Estimates, from a fitted model

# ML-estimated atomic volume [Å³ per atom]; ML-estimated rigidity modulus [GPa]; ML-estimated Debye temperature [kelvins]
Gd3Cu4Ge4, 17.8, 59, 331
V4Li3AgO12, 12.4, 25.1, 395
Rb0.06K2.94Tb10C4Cl21, 25, 16.0, 214
CuBrSC4H8O, 11.2, 7.1, 253
NH4Mg2(BO3)F2, 8.7, 34.5, 554
O5H5Cl3HgI, 15.2, 7.4, 171
CaB2P2Pt8, 14.6, 55, 223
LaCr3N4, 10.9, 119, 564
Ca5B3ClO9 (C2221), 13.1, 37.2, 487
Ag3As (P63/mmc), 17.7, 22.2, 196
Si4P3 (R-3m, #166), 19.0, 52, 523
Rb2CaCr2O8 (R-3m, #166), 16.4, 18.9, 299
Mn16GeC4, 10.8, 89, 471
Rb3GdCl6 (Fm-3m, #225), 35, 8.2, 168
Fe2H6C3OF14, 11.2, 8.5, 270
Sm2SrIn2O7, 14.0, 68, 426
K2GeMo3O8, 13.4, 51, 435
CrGeTe, 21, 26.5, 238
H7C4IClOF, 12.7, 4.57, 197
Tl5Rh6 (P63/mcm, #193), 18.5, 47.3, 227
NaSr2CN2Cl3, 21, 15.2, 253
Ca4In5Pd5 (Cmcm, #63), 22, 27.4, 232
CaBiSi2 (P-1), 24, 31.5, 262
Rb3VSe4, 34, 6.6, 141
V0.7Ta0.3Pt, 14.7, 131, 357
La(GaNi)2, 17.7, 26.9, 228
Tl2Se3, 28, 9.1, 125
GdZrIn2, 24, 41.2, 244
CoTeBr (Fddd, #70), 24, 17.1, 184
Cr5Sb8O26, 11.1, 99, 553
H6Mn4N8O8S3, 11.8, 15.5, 323
Mg3CrN4, 12.0, 62, 634